Machine-learning estimates, not calculations

ML-predicted HSE06 gives one C atom in an interstitial position immediately neighbouring a single Co interstitial in diamond cubic Si in Fd-3m (remark: shallow levels aren't counted) a ε(0/-1) referenced to the valence band edge of 0.87 eV.

ML-HSE06 gives Be at a site normally held by Hf as a nearest neighbour of Mg at a site normally held by Hf in baddeleyite-type HfO2 a binding energy with the Fermi level at the conduction band's bottom of -0.53 eV.

ML-estimated r2SCAN predicts that Mo(i)^+1 in WS2 (bulk 2H) has a migration barrier of 1.27 eV.

estimated HSE06 predicts that the nearest-neighbour pair of Lu on the In sublattice and the C-on-O substitution in bixbyite In2O3 in Ia-3 has a complex binding energy with E_F at mid-gap of -0.06 eV.

ML-HSE06 gives Mg on Al's site next to Ta on Al's site in α-Al2O3 a binding energy associated with Mg_Al(-1) + Ta_Al(+2) → Mg_Al–Ta_Al(+1) of 1.01 eV.

ML-estimated HSE06 gives In on Si's site next to Li on Si's site in β-Si3N4 a binding energy (positive if they attract) (In_Si(-1) + Li_Si(-2) → In_Si–Li_Si(-3)) of -0.77 eV.

estimated HSE06 gives a single Si atom replacing Cu next to the Zn-on-Cu substitution in Cu2O in Pn-3m a charge-neutral pair binding energy of 0.67 eV.

ML-HSE06 gives interstitial Cu next to the Hf_Y substitutional defect in cubic Y2O3 in Ia-3 (remark: shallow levels aren't counted) a position of the +2/0 level above the VBM of 4.48 eV.

estimated HSE06 gives the Fe_Ge substitutional defect and Sn occupying one Ge site side by side in alpha-Ge a binding energy (positive if they attract) (Fermi level at the valence band's top) of 0.02 eV.

ML-estimated r2SCAN gives migration of interstitial Cu in TiO2 in I41/amd (anatase, charge +3) a diffusion barrier of 1.08 eV.

ML-estimated HSE06 predicts that a nearest-neighbor pair of substitutional Ti on the Hf sublattice and a Se_O substitution in HfZrO4 in Pc (an ordered alloy) has a binding energy for E_F pinned at the conduction band's bottom of 0.54 eV.

ML-HSE06 gives Mo on Al's site next to Nb on Al's site in wurtzite AlN (remark: shallow levels aren't counted) a transition level below conduction band (-1/-2) of 0.23 eV.

surrogate HSE06 predicts that one Nb atom in place of a host Ga atom adjacent to the Sc_Ga substitutional defect in wurtzite GaN has a binding energy with the Fermi level at the valence band's top of 0.2 eV.

ML-predicted HSE06 gives a complex of arsenic in place of one silicon atom and magnesium in place of one hafnium atom in hafnon, HfSiO4 an energy lowering upon pairing, As_Si(+1) + Mg_Hf(-2) → As_Si–Mg_Hf(-1) of 0.95 eV.

ML-estimated HSE06 predicts that the nearest-neighbour pair of Hf substituting for Ge and Ta on the Ge sublattice in rutile GeO2 in P42/mnm has a binding energy (positive if they attract) (between neutral defects) of 0.16 eV.

ML-estimated HSE06 predicts that the 1NN complex of substitutional Ti on the Mo site with one Ta atom in place of a host Mo atom in 2H-MoS2 has an equilibrium binding energy at the valence band's top of -0.04 eV.

ML-predicted HSE06 predicts that interstitial Sb atoms in charge state +3 in C (diamond-cubic) has a migration energy of 5.25 eV.

estimated HSE06 gives the complex formed by vanadium in an interstitial position and fluorine in an interstitial position in zinc-blende Si$_{0.5}$Ge$_{0.5}$ (atomically ordered alloy) a binding energy (positive if they attract) (F_i(-1) + vanadium_i(+2) → F_i–vanadium_i(+1)) of 1.06 eV.

ML-predicted HSE06 predicts that a complex of La at a Sc site and Sb replacing a Sc atom in cubic Sc2O3 has a binding energy (positive if they attract) (Fermi level at mid-gap) of 0.19 eV.

estimated HSE06 predicts that a complex of copper substituting for zirconium and tantalum replacing a zirconium atom in monoclinic ZrO2 in P21/c (remark: shallow levels aren't counted) has a position of the -2/-3 level above the VBM of 5.16 eV.

ML-predicted HSE06 predicts that Hf at a site normally held by B and C substituting for N side by side in BN in F-43m has a pair binding energy at total charge 0 of 0.83 eV.

surrogate HSE06 predicts that a vacancy left by a missing C atom in the first coordination shell of the P-on-Si substitution in 4H-SiC has a pair binding energy (P_Si(+1) + v_C(+1) → P_Si–v_C(+2)) of 0.36 eV.

ML-predicted HSE06 gives the nearest-neighbour configuration of one Sc atom in place of a host Zn atom and one Zn atom in an interstitial position in wurtzite ZnO in P63mc an energy gain upon Sc_Zn(+1) + Zn_i(+2) + 2 e⁻ → Sc_Zn–Zn_i(+1) of -0.26 eV.

surrogate HSE06 predicts that Fe on Si's site next to interstitial K in α-quartz SiO2 (remark: shallow levels aren't counted) has a location of ε(+1/0) above the valence band edge of 1.32 eV.